Values estimated by a neural network for materials that may not exist.

Q: What does an ML model of a dielectric-dependent hybrid + spin-orbit coupling give for LaGa0.75Sc0.25O3/KTaO3 on SrTiO3(001) (remark: this method failed a lab check)?
A: The conduction-band edge of KTaO₃ above that of LaGa₀.₇₅Sc₀.₂₅O₃ is -2.88 eV.

Q: What does ML-HSE06 hybrid DFT give for a (11̄0)-oriented surface of C₁₁H₁₃N₅O₆ in P1̄, triclinic (from the bulk band edges)?
A: The VBM depth below vacuum is 6.47 eV.